ML-r²SCAN+rVV10 with HSE06 band edges predicts that 1L HfSe2 on a Zr(0001) electrode (remark: this method failed a lab check) has a Schottky barrier to the conduction band of 0.23 eV.

ML-DFT-r2SCAN predicts that VGe2 on β-Ga2O3(-201) has an interfacial energy of 1.02 J/m2.

ML-DFT-r2SCAN gives SrGeTiO5 [C2/c] an ε(0) of 43.8.

ML-r²SCAN+U gives Be2Mn(CO3)2 [R-3] (at 300 K) a lattice thermal conductivity κ_l in the absence of isotopic disorder of 9.7 W/m-K.

ML-r²SCAN, without spin-orbit coupling, averaged at 300 K, over all directions gives Na4ZrO4 [P-1] an average hole effective mass of 13.7 m_e.

ML-r²SCAN+rVV10 predicts that the AgMg(110)/B-terminated ZrB2(0001) (aluminium diboride type) interface (remark: this method failed a lab check) has an interfacial work of separation of 3.39 J/m2.

ML-HSEsol gives NaEuHgSb [F-43m] a ΔE_f of -0.75 eV atom⁻¹.

ML-r²SCAN with HSE06 band edges predicts that substitutional Br on the Se site in Ta2Pd3Se8 [Pbam] (remark: further charges may be stable) has a (+/0) level relative to the valence band maximum of 0.92 eV.

ML-DFT-r2SCAN predicts that melt-quenched amorphous Si0.68B0.25Ta0.07 (remark: a learned potential made the glass) has a mass density of 4.89 g/cm^3.

ML-DFT-r2SCAN gives a (11-20)-oriented surface of octalithium stannate (Li8SnO6) [R-3] (from the bulk band edges) a VBM depth below vacuum of 5.34 eV.

ML-r²SCAN+rVV10 gives C9H10EuNO12 [P-1] a ΔE_f of -1.00 eV atom⁻¹.

ML-r²SCAN+rVV10 with HSE06 band edges predicts that I-4 ZnIn2Te4(100) contacted by Fm-3m LaBi(100) (remark: this method failed a lab check) has a Schottky barrier to the conduction band of 0.45 eV.